Estimated by a model fitted to DFT

Q: What does surrogate r²SCAN+rVV10 give for Sr₄P₂O (110) covered by cubic ZrO₂ (110)?
A: The ideal work of separation is 1 J/m^2.

Q: What does surrogate r²SCAN+rVV10 give for α-W (110) covered by MgCu₂ (100)?
A: The ideal work of separation is 3.6 J/m^2.

Q: What does surrogate r²SCAN+rVV10 give for Ge₂ON₂ (110) covered by CdO (100)?
A: The ideal work of separation is 1.6 J/m^2.

Q: What does surrogate r²SCAN+rVV10 give for AgGaTe₂ (101) covered by Bi₂Te₂Se (0001)?
A: The ideal work of separation is 0.2 J/m^2.

Task: estimate the surrogate r²SCAN+rVV10 result for ErSb (100) covered by PdTe (10-10).
Answer: ideal work of separation 0.7 J/m^2

Task: estimate the surrogate r²SCAN+rVV10 result for Cmcm SrSn(010) on P-31c Ti6O(10-10).
Answer: ideal work of separation 1.9 J/m^2

Task: estimate the surrogate r²SCAN+rVV10 result for Fe₃O₄ (100) covered by FePt (001).
Answer: ideal work of separation 3.4 J/m^2

Q: What does surrogate r²SCAN+rVV10 give for P-3m1 PtTe2(0001) on I4/mmm Sr4As2O(001) (remark: this method failed a lab check: work of separation)?
A: The ideal work of separation is 0.6 J/m^2.